ML-r2SCAN+rVV10 with HSE06 band edges gives Cu3Au(111) on KBr(110) (rock salt structure) a Φ_Bn of 2.47 eV.

ML-r2SCAN+rVV10 with HSE06 band edges gives Sr-terminated SrHfO3(010) (orthorhombic perovskite type) covered by Mo(110) a Φ_Bn of 1.75 eV.

ML-r2SCAN+rVV10 with HSE06 band edges gives CaF2(111) (fluorite type) covered by Rh(001) a Φ_Bn of 4.17 eV.

ML-r2SCAN+rVV10 with HSE06 band edges gives YF3(001) (β-YF3 type) covered by Tl(0001) a Φ_Bn of 3.84 eV.

ML-r2SCAN+rVV10 with HSE06 band edges predicts that NaTaO3(010) (orthorhombic perovskite type) covered by Mg(0001) has a Φ_Bn of 0.00 eV.

ML-r2SCAN+rVV10 with HSE06 band edges predicts that SiC(11−20) (4H structure) covered by Ag(001) has a Φ_Bn of 1.52 eV.

ML-r2SCAN+rVV10 with HSE06 band edges gives TiN(001) on SnO2(101) (rutile structure) a Φ_Bn of -0.41 eV.

ML-r2SCAN+rVV10 with HSE06 band edges gives TiO2(001) (brookite structure) covered by Pd(001) a Φ_Bn of 1.03 eV.

ML-r2SCAN+rVV10 with HSE06 band edges gives LiTaO3(11−20) (lithium niobate type) covered by RuAl(110) a Φ_Bn of 1.49 eV.

ML-r2SCAN+rVV10 with HSE06 band edges predicts that B2O3(01−11) (trigonal boria type) covered by Pb(001) has a Φ_Bn of 2.64 eV.

ML-r2SCAN+rVV10 with HSE06 band edges predicts that BaWO4(101) (scheelite type) covered by Pt3Sn(111) has a Φ_Bn of 3.13 eV.

ML-r2SCAN+rVV10 with HSE06 band edges predicts that BaO(110) (rock salt type) covered by TiN(001) has a Φ_Bn of -0.05 eV.

ML-r2SCAN+rVV10 with HSE06 band edges predicts that Rh(001) on Li3PO4(110) (lithiophosphate structure) has a Φ_Bn of 4.75 eV.

ML-r2SCAN+rVV10 with HSE06 band edges gives Cu(001) on CaF2(110) (fluorite structure) a Φ_Bn of 4.24 eV.

ML-r2SCAN+rVV10 with HSE06 band edges predicts that Cu3Au(111) on YF3(010) (β-YF3 structure) has a Φ_Bn of 4.10 eV.

ML-r2SCAN+rVV10 with HSE06 band edges gives BaO-terminated BaSnO3(001) (cubic perovskite type) covered by Pb(001) a Φ_Bn of -0.16 eV.

ML-r2SCAN+rVV10 with HSE06 band edges predicts that SrSnO3(001) (orthorhombic perovskite type) covered by Pd(001) has a Φ_Bn of 0.80 eV.

ML-r2SCAN+rVV10 with HSE06 band edges gives Ga2O3(01−12) (corundum structure) covered by V(110) a Φ_Bn of 0.46 eV.

ML-r2SCAN+rVV10 with HSE06 band edges gives ZnF2(110) (rutile type) covered by Sb(0001) a Φ_Bn of 0.85 eV.

ML-r2SCAN+rVV10 with HSE06 band edges predicts that NaCl(110) (rock salt type) covered by Ag(111) has a Φ_Bn of 2.84 eV.

ML-r2SCAN+rVV10 with HSE06 band edges gives Pd(111) on NaCl(110) (rock salt structure) a Φ_Bn of 3.08 eV.

ML-r2SCAN+rVV10 with HSE06 band edges gives ZnGa2O4(001) (spinel type) covered by Tl(0001) a Φ_Bn of 0.70 eV.

ML-r2SCAN+rVV10 with HSE06 band edges predicts that Nb2O5(100) (B-type pentoxide type) covered by Mg(0001) has a Φ_Bn of 0.29 eV.

ML-r2SCAN+rVV10 with HSE06 band edges gives Bi2O3(010) (bismite type) covered by Sb(0001) a Φ_Bn of 1.54 eV.

ML-r2SCAN+rVV10 with HSE06 band edges predicts that YAlO3(001) (orthorhombic perovskite type) covered by Zn(0001) has a Φ_Bn of 3.28 eV.

ML-r2SCAN+rVV10 with HSE06 band edges predicts that K-terminated KMgF3(001) (cubic perovskite type) covered by Pt(001) has a Φ_Bn of 6.19 eV.

ML-r2SCAN+rVV10 with HSE06 band edges predicts that MgGa2O4(001) (spinel type) covered by Bi(0001) has a Φ_Bn of 1.64 eV.

ML-r2SCAN+rVV10 with HSE06 band edges gives MgCO3(10−14) (calcite type) covered by Re(0001) a Φ_Bn of 2.61 eV.

ML-r2SCAN+rVV10 with HSE06 band edges gives Mg(0001) on ZnAl2O4(001) (spinel structure) a Φ_Bn of 1.46 eV.

ML-r2SCAN+rVV10 with HSE06 band edges predicts that Na(110) on CaO(110) (rock salt structure) has a Φ_Bn of 1.45 eV.

ML-r2SCAN+rVV10 with HSE06 band edges predicts that CeO2(111) (fluorite type) covered by Cu(001) has a Φ_Bn of 0.80 eV.

ML-r2SCAN+rVV10 with HSE06 band edges predicts that TiO2(110) (rutile structure) covered by Cu(111) has a Φ_Bn of 0.49 eV.